Surrogate-model predictions

At the ML-r2SCAN level, Co_{i} diffusion in polar orthorhombic HfO2 (q=+1) shows a migration barrier of 1.97 eV.
At the ML-predicted HSE06 level, Sb_{i} diffusion in wurtzite AlN (q=+3) shows a migration barrier of 1.98 eV.
According to ML-r2SCAN, Cr_{i} diffusion in fluorite-type CaF2 (q=+3) has a migration barrier of 2.34 eV.
According to ML-r2SCAN, Se migration by the interstitial mechanism in Si (Fd-3m) (diamond-cubic, charge +2) has a migration barrier of 1.59 eV.
At the surrogate r2SCAN level, I migration by the interstitial mechanism in WSe2 (P63/mmc) (bulk 2H, charge -1) shows a migration barrier of 1.29 eV.
According to ML-r2SCAN, Ga_{i} diffusion in wurtzite BeO (q=+3) has a migration barrier of 1.7 eV.
At the ML-predicted HSE06 level, Fe migration by the interstitial mechanism in SiC (F-43m) (3C, charge +3) shows a migration barrier of 3.01 eV.
At the estimated r2SCAN level, P_{i} diffusion in anatase TiO2 (q=+3) shows a migration barrier of 1.68 eV.
According to surrogate HSE06, C_{i} diffusion in β-Si3N4 (q=+2) has a migration barrier of 1.03 eV.
According to ML-predicted r2SCAN, Vac_{O}-mediated C_{O} diffusion in garnet Y3Al5O12 (q=0) has a migration barrier of 1.86 eV.
According to ML-predicted HSE06, F_{i} diffusion in zinc-blende CdTe (q=+1) has a migration barrier of 1.13 eV.
At the ML-predicted r2SCAN level, Vac_{Ga}-mediated Na_{Ga} diffusion in zinc-blende GaSb (q=-1) shows a migration barrier of 1.87 eV.
At the surrogate r2SCAN level, Vac_{Ni}-mediated O_{Ni} diffusion in fcc Ni shows a migration barrier of 1.07 eV.
At the ML-predicted r2SCAN level, Ru_{i} diffusion in cuprite Cu2O (q=+2) shows a migration barrier of 1.16 eV.
According to ML-estimated r2SCAN, Y_{i} diffusion in β-Ga2O3 (q=+3) has a migration barrier of 1.02 eV.
At the estimated r2SCAN level, Vac_{Mo}-mediated Be_{Mo} diffusion in bcc Mo shows a migration barrier of 1.3 eV.
According to surrogate r2SCAN, Re_{i} diffusion in ordered zinc-blende Si0.5Ge0.5 (q=-1) has a migration barrier of 1.26 eV.
According to ML-r2SCAN, Vac_{Al}-mediated Sr_{Al} diffusion in zinc-blende AlAs (q=-4) has a migration barrier of 2.39 eV.
According to ML-predicted r2SCAN, Vac_{Ag}-mediated K_{Ag} diffusion in fcc Ag has a migration barrier of 1.07 eV.
At the estimated r2SCAN level, Br migration by the interstitial mechanism in SiO2 (P3221) (α-quartz, charge -1) shows a migration barrier of 0.24 eV.
At the estimated r2SCAN level, Pt_{i} diffusion in zinc-blende ZnTe (q=0) shows a migration barrier of 0.62 eV.
According to surrogate r2SCAN, Fe migration by the interstitial mechanism in LiTaO3 (R3c) (rhombohedral, charge 0) has a migration barrier of 0.85 eV.
At the ML-estimated HSE06 level, C_{i} diffusion in rutile GeO2 (q=+2) shows a migration barrier of 1.58 eV.
According to estimated r2SCAN, Si migration by the interstitial mechanism in YOF (R-3m) (rhombohedral, charge +4) has a migration barrier of 2.08 eV.